None of the values below was calculated or measured; each is a machine-learned estimate of what the named method would yield. Some random noise has been added.

The value we adopt for the surrogate r2SCAN solute segregation energy (energy with the dopant at its preferred interface site less that with it in the semiconductor) of the F interstitial at the interface of Rh2Si (Co2Si type) on Si(111) (remark: an idealized interface) is -1.2 eV.
Question: For a single N interstitial at the Si(001) face beneath a layer of Cd (hcp) (remark: an idealized interface), what is the best-site segregation energy (interface minus semiconductor interior) in surrogate r2SCAN? Answer: about -0.9 eV.
For Ga at a site normally held by Si at the plane of contact between Y and Si(111) (remark: an idealized interface), the segregation energy per atom (most stable interface position minus a position inside the semiconductor) at the surrogate r2SCAN level of theory is -1.3 eV.
In the surrogate r2SCAN description of the Y5Si3/Ge(001) heterointerface hosting the Be-on-Ge substitution (remark: an idealized interface), the interface segregation energy is about -1.0 eV.
The surrogate r2SCAN interfacial segregation energy (energy at the preferred interface site, taking the semiconductor interior as zero) for Cu at an interstitial site in the interfacial region of Ni/Si(001) (remark: an idealized interface) is about -1.9 eV.
The surrogate r2SCAN result for the interface segregation energy of the Ru interstitial at the interface of Ge(110) with an overlayer of VSi2 (remark: an idealized interface) is -3.1 eV.
For the interface segregation energy (lowest-energy interface site minus semiconductor bulk site) for the Sc interstitial sitting between the YPt3 (relaxed from COD 1537937) film and the Ge(110) surface (remark: an idealized interface), the surrogate r2SCAN value is -2.2 eV.
As for interstitial vanadium sitting between the Co (hcp) film and the Ge(110) surface (remark: an idealized interface), the minimum segregation energy (interface minus semiconductor interior, at the most favourable site) with surrogate r2SCAN comes out at -4.7 eV.
Surrogate r2SCAN interfacial segregation energy (energy at the preferred interface site, taking the semiconductor interior as zero) for the Zn_i defect at the plane of contact between HfGa3 and Si(110) (remark: an idealized interface): -2.1 eV.
Surrogate r2SCAN puts the energy of segregation (dopant at the optimal interface site minus dopant in the semiconductor) for a single Sn atom replacing Si at the Re/Si(001) interface (remark: an idealized interface) at -0.6 eV.
Turning to an interface between TaB2 (AlB2 type) and Si(001) containing one Ta atom in an interstitial position (remark: an idealized interface), the surrogate r2SCAN solute segregation energy (energy with the dopant at its preferred interface site less that with it in the semiconductor) amounts to -2.2 eV.
If you need the interface segregation energy (referenced to the dopant inside the semiconductor, negative if the best interface site attracts it) for a single Bi atom replacing Si at the interface between ScAg (relaxed from COD 1509537) and SiGe(001) (remark: an idealized interface), surrogate r2SCAN gives -1.5 eV.
